Learned estimates of DFT results for known or invented materials:

crystal	symmetry	system	theory	remark	(-1/0) thermodynamic transition level above the valence band edge [eV]
SrSn(PO4)2	C2/c	substitutional ruthenium on the strontium site (Ru_{Sr})	ML-HSE06	further charges may be stable	4.59
RbSnSe2S	P-1	tin-on-sulfur antisite defect (Sn_{S})	ML-HSE06	further charges may be stable	1.60
KTl7Fe8S16	P3	substitutional beryllium on the iron site (Be_{Fe})	ML-r²SCAN+rVV10 with HSE06 band edges	further charges may be stable	0.50
KAsF6 (potassium hexafluoroarsenate)	R-3m	substitutional tin on the arsenic site (Sn_{As})	ML-r²SCAN with HSE06 band edges	further charges may be stable	3.29
CaTa2F12	P21	tantalum-on-fluorine antisite defect (Ta_{F})	ML-r²SCAN with HSE06 band edges	further charges may be stable	6.87
C23H32O6	P1	substitutional arsenic on the oxygen site (As_{O})	ML-HSE06	further charges may be stable	3.21
CsAs2Se3	Pnma	substitutional nitrogen on the selenium site (N_{Se})	ML-r²SCAN+rVV10 with HSE06 band edges	further charges may be stable	0.63
Cs2VAs2	Ibam	vanadium vacancy (Vac_{V})	ML-HSE06	further charges may be stable	0.61
LiInSe2 (LISe)	I41/amd	substitutional tin on the indium site (Sn_{In})	ML-r²SCAN+rVV10 with HSE06 band edges	further charges may be stable	1.01
double perovskite Cs2NaErCl6	-	substitutional magnesium on the erbium site (Mg_{Er})	ML-HSE06	further charges may be stable; 4f levels left out	1.16
Ga(ClO3)3	P63	substitutional nitrogen on the oxygen site (N_{O})	ML-HSE06	further charges may be stable	2.88
ordered TiPtSn0.5Si0.5	Pm	tin vacancy (V_{Sn})	ML-HSE06	further charges may be stable	0.74
CaB4S7	Pmn21	substitutional lithium on the calcium site (Li_{Ca})	ML-r²SCAN with HSE06 band edges	further charges may be stable	0.54
Mg2SnSiP4	I-4	Zn on Sn's site	ML-HSE06	further charges may be stable	0.46
CdBeTe2	Pna21	Te on Be's site	ML-HSE06	further charges may be stable	1.52
AlN	P63mc	interstitial N	ML-HSE06	further charges may be stable	2.90
ZnAlAsS	R3m	substitutional nitrogen on the sulfur site (N_{S})	ML-r²SCAN with HSE06 band edges	further charges may be stable	0.05
Ag2FeGeS4	I-4	Fe on Ag's site	ML-HSE06	further charges may be stable	2.22
CdSnP2 (cadmium tin phosphide)	I-42d	substitutional lithium on the cadmium site (Li_{Cd})	ML-HSE06	further charges may be stable	0.01
Dy2O3 (dysprosium(III) oxide)	C2/m	substitutional nitrogen on the oxygen site (N_{O})	ML-r²SCAN with HSE06 band edges	further charges may be stable; 4f levels left out	1.99
CaCr6O10	R-3c	substitutional zirconium on the chromium site (Zr_{Cr})	ML-HSE06	further charges may be stable	3.81
BaAgSb	P63/mmc	interstitial H	ML-r²SCAN+rVV10 with HSE06 band edges	further charges may be stable	0.00
ordered AlSb0.125As0.875	F-43m	substitutional tellurium on the antimony site (Te_{Sb})	ML-HSE06	further charges may be stable	1.98
NdZnO4Cl	P-1	Mg on Nd's site	ML-HSE06	further charges may be stable; 4f levels left out	0.96
ordered In0.5Ga0.5Te0.5Se0.5	R3m	selenium vacancy (V_{Se})	ML-r²SCAN+rVV10 with HSE06 band edges	further charges may be stable	0.74
La3CuSiS7	P63	substitutional nitrogen on the sulfur site (N_{S})	ML-r²SCAN with HSE06 band edges	further charges may be stable	0.66
Li3NbO4	I-43m	Br on O's site	ML-HSE06	further charges may be stable	4.77
PbSn7S8	R3	substitutional nitrogen on the sulfur site (N_{S})	ML-HSE06	further charges may be stable	0.09
Cs3Pu2CuTe2S4	P1	plutonium vacancy (V_{Pu})	ML-r²SCAN with HSE06 band edges	further charges may be stable	0.44
SrSe (strontium selenide)	Fm-3m	substitutional nitrogen on the selenium site (N_{Se})	ML-DD-RSH-CAM	further charges may be stable	2.05
Zn2Al2Hf2O9	Pbcn	substitutional bismuth on the oxygen site (Bi_{O})	ML-HSE06	further charges may be stable	3.82